Estimated by a model fitted to DFT

ML-r2SCAN predicts that interstitial F atoms, q = +1 in InGaAs2 (P-4m2) (ordered zinc-blende) has a kinetic barrier to long-range diffusion of 1.05 eV.
estimated r2SCAN gives interstitial vanadium diffusion in zinc-blende BAs (F4̄3m) (charge state +3) a migration barrier of 2.35 eV.
ML-predicted r2SCAN gives the +2 state of the Ca interstitial in garnet Y3Al5O12 a diffusion barrier of 0.89 eV.
surrogate HSE06 predicts that Ge in interstitial configuration, q = -2 in GaAs (zinc-blende) has a rate-limiting migration barrier of 1.14 eV.